We take the ML-estimated refractive index of Al2Co3H12I9N5 to be 2.0. We take the ML-estimated refractive index of RbFePHO5 (P-1, No. 2) to be 1.8.